ML estimates for known or invented materials (not simulated directly):

ML-r2SCAN run on Y2Te4SO14 in P-1 finished: estimated bandgap = 4.02 eV
ML-r2SCAN+rVV10 run on ZrO2 (110) (Pca21) on top of IrO2 (110) (P42/mnm) (remark: this method failed a lab check) finished: work of interfacial separation = 2.28 J/m²
ML-r2SCAN run on triclinic PbGa2(P2O7)2 in No. 2 finished: optical dielectric constant = 3.01
ML-HSE06 run on tetragonal Ra2Cu2CaO2Se2 in No. 139, (101) surface plane, from the bulk band edges finished: ionization potential (IP) = 3.43 eV
ML-r2SCAN run on Cd in Mo at 550 K finished: grain-boundary segregation free energy ΔG_seg = -1.01 eV
ML-r2SCAN+rVV10 run on trigonal PbBi4Te7 in No. 164, T = 300 K finished: phonon thermal conductivity of the isotopically pure crystal = 1.23 W/mK
ML-r2SCAN run on Ca10As2Se7S in C2/m, neutral Se vacancy, Se-rich finished: ΔEf = 4.60 eV
ML-HSE06 run on orthorhombic GaAl4P5 in No. 36, (130) surface plane, from the bulk band edges finished: ionization potential (IP) = 6.05 eV
ML-r2SCAN+rVV10 run on rhombohedral CaHg2P2 in No. 166, (10-14) surface plane finished: surface energy σ = 0.56 J/m²
ML-r2SCAN with HSE06 band edges run on CaSb2O6 in P-31m, C on Sb's site (remark: further charges may be stable) finished: (0/-1) defect level above the top of the valence band = 2.29 eV
ML-r2SCAN+U run on monoclinic ZrV2O6 in No. 12, (131) surface plane, from the bulk band edges finished: ionization potential (IP) = 5.73 eV
ML-HSE06 run on BaSr7Nb4Po4O24 in P-1 finished: estimated bandgap = 0.72 eV
ML-r2SCAN+rVV10 run on amorphous 20.5B2O3-41SiO2-38.6BaO (mol%) (remark: a learned potential made the glass) finished: elastic modulus (E) = 46.0 GPa
ML-r2SCAN+rVV10 with HSE06 band edges run on In (001) contact to 1L ZrS2 (remark: this method failed a lab check) finished: Schottky barrier height for electrons = 0.31 eV
ML-r2SCAN+rVV10 run on monoclinic Bi2Ni2S5 in No. 12, (01-1) surface plane finished: ionization potential (IP) = 5.08 eV
ML-r2SCAN run on Sc3PdAu2 in P4/mmm finished: formation energy from the elements = -0.87 eV per atom